Estimated by a model fitted to DFT

According to ML-estimated r2SCAN+rVV10, P63mc BeO(10-10) on Pm-3m KMgF3(100) has a work of separation of 0.93 J/m².